Surrogate-model predictions

Crystal	System	Method	Binding energy Eb (positive = bound) for In_Hf^{1-} + Mo_Hf^{2+} ⇌ (In_Hf-Mo_Hf)^{1+} [eV]
monoclinic hafnium oxide	Mo_Hf-In_Hf pair	estimated HSE06 hybrid DFT	0.58